a-Sb41Se59 by ML-r²SCAN+D3 (remark: a learned potential made the glass) => formation energy E_f -0.18 eV atom⁻¹
a-As6Ge41Se17Te36 by ML-r²SCAN+D3 (remark: a learned potential made the glass) => formation energy E_f 0.01 eV atom⁻¹
a-Si0.69Mg0.26Y0.05O1.715 by ML-DFT (r2SCAN) (remark: a learned potential made the glass) => formation energy E_f -2.96 eV atom⁻¹
a-Br43Ga7Si50 by ML-r²SCAN+D3 (remark: a learned potential made the glass) => formation energy E_f -0.35 eV atom⁻¹
amorphous Ge26Ga14P4Se33S23 by ML-r²SCAN+D3 (remark: a learned potential made the glass) => formation energy E_f -0.33 eV atom⁻¹
a-As26Sb13Se49Te12 by ML-r²SCAN+D3 (remark: a learned potential made the glass) => formation energy E_f -0.04 eV atom⁻¹
amorphous As58Sr42 oxynitride with 8% N by ML-DFT (r2SCAN) (remark: a learned potential made the glass) => formation energy E_f -2.33 eV atom⁻¹
amorphous Si16Ge9Bi10Te35S30 by ML-r²SCAN+D3 (remark: a learned potential made the glass) => formation energy E_f -0.27 eV atom⁻¹
a-As60Sb11Se14Te15 by ML-r²SCAN+D3 (remark: a learned potential made the glass) => formation energy E_f 0.08 eV atom⁻¹
amorphous Si38S62 by ML-r²SCAN+D3 (remark: a learned potential made the glass) => formation energy E_f -0.58 eV atom⁻¹
amorphous As8Ga15Se43Te34 by ML-r²SCAN+D3 (remark: a learned potential made the glass) => formation energy E_f -0.15 eV atom⁻¹
a-Te0.65Al0.17Sc0.18O1.825 by ML-DFT (r2SCAN) (remark: a learned potential made the glass) => formation energy E_f -2.00 eV atom⁻¹
a-Sb20Se51Si24Te5 by ML-r²SCAN+D3 (remark: a learned potential made the glass) => formation energy E_f -0.24 eV atom⁻¹
a-Si0.71Y0.18Al0.11O1.855 by ML-DFT (r2SCAN) (remark: a learned potential made the glass) => formation energy E_f -3.08 eV atom⁻¹
a-Si0.89Y0.11OxNy (N/(N+O) = 0.11) by ML-DFT (r2SCAN) (remark: a learned potential made the glass) => formation energy E_f -2.75 eV atom⁻¹
a-Ga0.72Si0.21Ti0.07O1.64 by ML-DFT (r2SCAN) (remark: a learned potential made the glass) => formation energy E_f -2.50 eV atom⁻¹
a-As5Ge31S23Se41 by ML-r²SCAN+D3 (remark: a learned potential made the glass) => formation energy E_f -0.18 eV atom⁻¹
a-As21S64Sb4Te11 by ML-r²SCAN+D3 (remark: a learned potential made the glass) => formation energy E_f 0.00 eV atom⁻¹
a-Al9As49S24Te18 by ML-r²SCAN+D3 (remark: a learned potential made the glass) => formation energy E_f -0.13 eV atom⁻¹
a-As37Ge38Se4Te21 by ML-r²SCAN+D3 (remark: a learned potential made the glass) => formation energy E_f 0.07 eV atom⁻¹
amorphous Al36Sr33Si25Ti6 oxide by ML-DFT (r2SCAN) (remark: a learned potential made the glass) => formation energy E_f -3.18 eV atom⁻¹
a-Si0.4Sr0.32Al0.28O1.54 by ML-DFT (r2SCAN) (remark: a learned potential made the glass) => formation energy E_f -3.15 eV atom⁻¹
a-Ge30S29Se4Si37 by ML-r²SCAN+D3 (remark: a learned potential made the glass) => formation energy E_f -0.19 eV atom⁻¹
amorphous Sb77Ta19Sc4 oxide by ML-DFT (r2SCAN) (remark: a learned potential made the glass) => formation energy E_f -2.01 eV atom⁻¹
a-As40S25Sb10Te25 by ML-r²SCAN+D3 (remark: a learned potential made the glass) => formation energy E_f 0.02 eV atom⁻¹
a-S34Si66 by ML-r²SCAN+D3 (remark: a learned potential made the glass) => formation energy E_f -0.35 eV atom⁻¹
amorphous Ge75Sc25 oxynitride with 12% N by ML-DFT (r2SCAN) (remark: a learned potential made the glass) => formation energy E_f -2.22 eV atom⁻¹
a-Al0.71Si0.29OxNy (N/(N+O) = 0.12) by ML-DFT (r2SCAN) (remark: a learned potential made the glass) => formation energy E_f -2.80 eV atom⁻¹
a-Si0.55Sc0.45O1.775 by ML-DFT (r2SCAN) (remark: a learned potential made the glass) => formation energy E_f -3.23 eV atom⁻¹
a-S16Sb19Se65 by ML-r²SCAN+D3 (remark: a learned potential made the glass) => formation energy E_f -0.01 eV atom⁻¹
a-Ga21Ge42S32Si5 by ML-r²SCAN+D3 (remark: a learned potential made the glass) => formation energy E_f -0.26 eV atom⁻¹
a-Si0.55La0.45OxNy (N/(N+O) = 0.32) by ML-DFT (r2SCAN) (remark: a learned potential made the glass) => formation energy E_f -2.68 eV atom⁻¹